{"formula": "SrCuO3", "sg": "R-3", "xc": "ML-r²SCAN + spin-orbit coupling", "spin-splitting parameter α of the conduction band [eV Å]": 0.000}
{"formula": "CsTlF4", "sg": "Pbcm", "xc": "ML-r²SCAN + spin-orbit coupling", "spin-splitting parameter α of the conduction band [eV Å]": 0.000}
{"formula": "SrC4O4 (strontium squarate)", "sg": "I4/mcm", "xc": "ML-r²SCAN + spin-orbit coupling", "spin-splitting parameter α of the conduction band [eV Å]": 0.000}
{"formula": "PaAsS4", "sg": "R-3m", "xc": "ML-r²SCAN + spin-orbit coupling", "spin-splitting parameter α of the conduction band [eV Å]": 0.000}
{"formula": "Sr9V4Mo6O37", "sg": "Immm", "xc": "ML-r²SCAN + spin-orbit coupling", "spin-splitting parameter α of the conduction band [eV Å]": 0.000}
{"formula": "CuNb2PS10", "sg": "C2/c", "xc": "ML-r²SCAN + spin-orbit coupling", "spin-splitting parameter α of the conduction band [eV Å]": 0.000}
{"formula": "BaSr3Al4Se10", "sg": "P2_1/c", "xc": "ML-r²SCAN + spin-orbit coupling", "spin-splitting parameter α of the conduction band [eV Å]": 0.000}
{"formula": "Sr3TeSe2", "sg": "Immm", "xc": "ML-r²SCAN + spin-orbit coupling", "spin-splitting parameter α of the conduction band [eV Å]": 0.000}
{"formula": "ordered Sc2Se2.5S0.5", "sg": "C2/m", "xc": "ML-r²SCAN + spin-orbit coupling", "spin-splitting parameter α of the conduction band [eV Å]": 0.000}
{"formula": "antifluorite potassium polonide", "xc": "ML-r²SCAN + spin-orbit coupling", "spin-splitting parameter α of the conduction band [eV Å]": 0.000}
{"formula": "BaIn2Co2O6", "sg": "P31m", "xc": "ML-r²SCAN + spin-orbit coupling", "spin-splitting parameter α of the conduction band [eV Å]": 0.065}
{"formula": "CsCd2Cl5", "sg": "Cmcm", "xc": "ML-r²SCAN + spin-orbit coupling", "spin-splitting parameter α of the conduction band [eV Å]": 0.000}
{"formula": "K2MnCdBiSb", "sg": "Pmc2_1", "xc": "ML-r²SCAN + spin-orbit coupling", "spin-splitting parameter α of the conduction band [eV Å]": 0.546}
{"formula": "CaSi2O5", "sg": "C2221", "xc": "ML-r²SCAN + spin-orbit coupling", "spin-splitting parameter α of the conduction band [eV Å]": 0.042}
{"formula": "Si2Sn3Ge5Cl3F21", "sg": "P-1", "xc": "ML-r²SCAN + spin-orbit coupling", "spin-splitting parameter α of the conduction band [eV Å]": 0.000}
{"formula": "Li2Ac2TiGe3N8", "sg": "P2_1/m", "xc": "ML-r²SCAN + spin-orbit coupling", "spin-splitting parameter α of the conduction band [eV Å]": 0.000}